{"compound": "NaGdCr4S8", "space_group": "Pmn2_1", "method": "ML-HSE06", "estimated E_gap [eV]": 2.0}